Neural-network predictions for possibly hypothetical materials.

ML-DFT-r2SCAN gives monoclinic Ba5Sr10Ag3Pd6 (space group #14) a negative of the ratio of the real to the imaginary part of the permittivity at 633 nm of 0.53.
ML-DFT-r2SCAN predicts that tetragonal Au3NiPd2 (space group #123) has a negative of the ratio of the real to the imaginary part of the permittivity at 633 nm of 0.61.
ML-DFT-r2SCAN gives tetragonal Nb15Si4As4Pd5 (space group #123) a negative of the ratio of the real to the imaginary part of the permittivity at 633 nm of 0.06.
ML-DFT-r2SCAN gives orthorhombic BaCu4AsP2 (space group #51) a negative of the ratio of the real to the imaginary part of the permittivity at 633 nm of 0.17.
ML-DFT-r2SCAN predicts that tetragonal MnRh4Pd4 (space group #139) has a negative of the ratio of the real to the imaginary part of the permittivity at 633 nm of 0.79.
ML-DFT-r2SCAN gives rhombohedral Ca3Pt2Ir7 (space group #166) a negative of the ratio of the real to the imaginary part of the permittivity at 633 nm of 0.38.
ML-DFT-r2SCAN gives MgZr2O3 (space group P-4m2) a negative of the ratio of the real to the imaginary part of the permittivity at 633 nm of 0.32.
ML-DFT-r2SCAN gives Mn12Al3Zn (space group Cmmm) a negative of the ratio of the real to the imaginary part of the permittivity at 633 nm of 0.05.
ML-DFT-r2SCAN predicts that Ca4ScSi5 (space group P4/mmm) has a negative of the ratio of the real to the imaginary part of the permittivity at 633 nm of 0.06.
ML-DFT-r2SCAN predicts that tetragonal CaY4In5 (space group #123) has a negative of the ratio of the real to the imaginary part of the permittivity at 633 nm of 0.14.
ML-DFT-r2SCAN gives hexagonal Pt2AlSn (space group #187) a negative of the ratio of the real to the imaginary part of the permittivity at 633 nm of 0.48.
ML-DFT-r2SCAN predicts that tetragonal LaRhIn (space group #136) has a negative of the ratio of the real to the imaginary part of the permittivity at 633 nm of 0.01.
ML-DFT-r2SCAN gives cubic La3GeN (space group #221) a negative of the ratio of the real to the imaginary part of the permittivity at 633 nm of 0.05.
ML-DFT-r2SCAN gives RuAu2Al2 (space group I4/mmm) a negative of the ratio of the real to the imaginary part of the permittivity at 633 nm of 0.16.
ML-DFT-r2SCAN gives orthorhombic Sr2Zr3 (space group #43) a negative of the ratio of the real to the imaginary part of the permittivity at 633 nm of 0.20.
ML-DFT-r2SCAN gives cubic LiNiTi (space group #216) a negative of the ratio of the real to the imaginary part of the permittivity at 633 nm of 0.07.
ML-DFT-r2SCAN predicts that tetragonal Ni9PdAl2 (space group #123) has a negative of the ratio of the real to the imaginary part of the permittivity at 633 nm of 0.55.
ML-r2SCAN+rVV10 predicts that Dy3Rh6Ga2 (space group Im-3m) has a negative of the ratio of the real to the imaginary part of the permittivity at 633 nm of 0.17.
ML-DFT-r2SCAN predicts that rhombohedral Mg2Au4ScSn (space group #166) has a negative of the ratio of the real to the imaginary part of the permittivity at 633 nm of 0.64.
ML-DFT-r2SCAN gives rhombohedral SrBa2Al9 (space group #166) a negative of the ratio of the real to the imaginary part of the permittivity at 633 nm of 0.37.
ML-DFT-r2SCAN gives rhombohedral Sc5HfCu6 (space group #160) a negative of the ratio of the real to the imaginary part of the permittivity at 633 nm of 0.33.
ML-DFT-r2SCAN predicts that orthorhombic RuPd3 (space group #29) has a negative of the ratio of the real to the imaginary part of the permittivity at 633 nm of 0.73.
ML-DFT-r2SCAN gives monoclinic Ba2MgGeAs4Pt4 (space group #12) a negative of the ratio of the real to the imaginary part of the permittivity at 633 nm of 0.11.
ML-DFT-r2SCAN predicts that hexagonal Sc4SiC2Mg (space group #187) has a negative of the ratio of the real to the imaginary part of the permittivity at 633 nm of 0.07.